According to ML-r2SCAN with hybrid band edges, amorphous Pr$_{0.6}$Ta$_{0.4}$O$_{1.9}$ in contact with monolayer WSe$_2$ (remark: a learned potential made the glass; this method failed a lab check; 4f levels left out) has a conduction band discontinuity (Pr$_{0.6}$Ta$_{0.4}$O$_{1.9}$ relative to WSe$_2$) of 2.25 eV.

At the ML-r2SCAN with hybrid band edges level, amorphous Al$_{0.8}$La$_{0.2}$O$_{1.5}$ in contact with Si (remark: a learned potential made the glass; this method failed a lab check) shows a conduction band discontinuity (Al$_{0.8}$La$_{0.2}$O$_{1.5}$ relative to Si) of 1.79 eV.

According to ML-r2SCAN with hybrid band edges, amorphous Si$_{0.9}$Sr$_{0.1}$O$_{1.9}$ in contact with Si (remark: a learned potential made the glass; this method failed a lab check) has a conduction band discontinuity (Si$_{0.9}$Sr$_{0.1}$O$_{1.9}$ relative to Si) of 2.67 eV.

At the ML-r2SCAN with hybrid band edges level, amorphous Hf0.8Zr0.2O2 on GaN (remark: a learned potential made the glass; this method failed a lab check) shows a conduction band discontinuity (Hf$_{0.8}$Zr$_{0.2}$O$_2$ relative to GaN) of 1.74 eV.

At the ML-r2SCAN with hybrid band edges level, amorphous Sc$_{0.8}$Ho$_{0.2}$O$_{1.5}$ in contact with Si (remark: a learned potential made the glass; this method failed a lab check; 4f levels left out) shows a conduction band discontinuity (Sc$_{0.8}$Ho$_{0.2}$O$_{1.5}$ relative to Si) of 1.62 eV.

According to ML-r2SCAN with hybrid band edges, amorphous Ta$_{0.8}$Hf$_{0.2}$O$_{2.4}$ in contact with InP (remark: a learned potential made the glass; this method failed a lab check) has a conduction band discontinuity (Ta$_{0.8}$Hf$_{0.2}$O$_{2.4}$ relative to InP) of 1.97 eV.

According to ML-r2SCAN with hybrid band edges, amorphous Al0.5P0.5O1.45N0.36 on 4H-SiC (remark: a learned potential made the glass; this method failed a lab check) has a conduction band discontinuity (Al$_{0.5}$P$_{0.5}$O$_{1.45}$N$_{0.36}$ relative to 4H-SiC) of 2.45 eV.

At the ML-r2SCAN with hybrid band edges level, amorphous Sr$_{0.6}$B$_{0.4}$O$_{0.73}$N$_{0.31}$ in contact with monolayer MoS$_2$ (remark: a learned potential made the glass; this method failed a lab check) shows a conduction band discontinuity (Sr$_{0.6}$B$_{0.4}$O$_{0.73}$N$_{0.31}$ relative to MoS$_2$) of 2.93 eV.

At the ML-r2SCAN with hybrid band edges level, amorphous Ta$_{0.9}$La$_{0.1}$O$_{1.75}$N$_{0.44}$ in contact with monolayer WS$_2$ (remark: a learned potential made the glass; this method failed a lab check) shows a conduction band discontinuity (Ta$_{0.9}$La$_{0.1}$O$_{1.75}$N$_{0.44}$ relative to WS$_2$) of 0.63 eV.

At the ML-r2SCAN with hybrid band edges level, amorphous Sr0.8Ta0.2O1.11N0.12 on 4H-SiC (remark: a learned potential made the glass; this method failed a lab check) shows a conduction band discontinuity (Sr$_{0.8}$Ta$_{0.2}$O$_{1.11}$N$_{0.12}$ relative to 4H-SiC) of -0.42 eV.

According to ML-r2SCAN with hybrid band edges, amorphous PO$_{0.6}$N$_{0.6}$ in contact with monolayer WSe$_2$ (remark: a learned potential made the glass; this method failed a lab check) has a conduction band discontinuity (P$_1$O$_{0.6}$N$_{0.6}$ relative to WSe$_2$) of 1.93 eV.

According to ML-r2SCAN with hybrid band edges, amorphous Tm0.9Y0.1O1.5 on 4H-SiC (remark: a learned potential made the glass; this method failed a lab check; 4f levels left out) has a conduction band discontinuity (Tm$_{0.9}$Y$_{0.1}$O$_{1.5}$ relative to 4H-SiC) of -0.06 eV.